WIr3 on CdZnTe2(001) was studied in ML-DFT (r2SCAN), where its interfacial energy γ equals 1.57 J m⁻².
Al13B5Mo8 (space group P-1, triclinic) was studied in ML-DFT (r2SCAN), where its ωp equals 2.16 eV.
Cs2PoI6 (110) (space group Fm-3m, cubic) (from the bulk band edges) was studied in ML-r²SCAN+rVV10, where its ionization potential equals 6.30 eV.
Within ML-r²SCAN+rVV10, BiGaSe2 (010) (space group Cmcm, orthorhombic) is found to have an E_vac − EF of 4.52 eV.
Zn vacancy in MgZn3Se4 (space group P-43m) (in the growth that favours it most) was studied in ML-r²SCAN with HSE06 band edges (remark: further charges may be stable), where its defect formation energy E^f for a mid-gap Fermi level equals 1.36 eV.
β-AlGa0.5In0.5O3/β-Ga1.25Al0.75O3, strained to β-Al0.5Ga1.5O3 (001) was studied in an ML model of a dielectric-dependent hybrid + spin-orbit coupling (remark: this method failed a lab check), where its valence band discontinuity ΔEv (positive if higher in the first layer) equals 0.18 eV.
β-In0.5Al1.5O3/β-Ga1.25Al0.75O3, strained to β-Al1.25In0.5Ga0.25O3 (−201) was studied in an ML model of a dielectric-dependent hybrid + spin-orbit coupling (remark: this method failed a lab check), where its valence band discontinuity ΔEv (positive if higher in the first layer) equals -0.01 eV.
A neutral Ca vacancy in CaGeO3 (space group R-3) (Ca-rich) was studied in ML-DFT (r2SCAN), where its defect formation enthalpy ΔHf equals 10.07 eV.
β-Ga0.75Al1.25O3/β-Al1.25In0.25Ga0.5O3, strained to β-AlIn0.25Ga0.75O3 (001) was studied in an ML model of a dielectric-dependent hybrid + spin-orbit coupling (remark: this method failed a lab check), where its valence band discontinuity ΔEv (positive if higher in the first layer) equals 0.00 eV.
Within ML-r²SCAN with HSE06 band edges, MoIr3 on an InP(100) substrate (remark: this method failed a lab check) is found to have an n-type Schottky barrier height of 0.37 eV.
Within ML-hybrid DFT (HSE06), TlBr11 (space group P-1) is found to have a predicted bandgap of 2.28 eV.
Within ML-DFT (r2SCAN), amorphous Si0.87Y0.13O1.935 (remark: a learned potential made the glass) is found to have a predicted Eg (with band tails) of 4.94 eV.
Within ML-r²SCAN+rVV10, K2MgCl2F2 (space group I4/mmm, tetragonal) is found to have a hole eff. mass of 3.5 m₀.
LaRu2 on a SiGe(110) substrate was studied in ML-r²SCAN with HSE06 band edges (remark: this method failed a lab check), where its n-type Schottky barrier height equals 0.70 eV.
Within ML-r²SCAN+rVV10, C15H26Br2N2Zn (space group P1, triclinic) is found to have a bulk modulus K of 10.4 GPa.
Within ML-r²SCAN+rVV10, 1L WS2 contacted by CuZn(110) is found to have an unrelaxed interfacial cleavage energy of 0.53 J m⁻².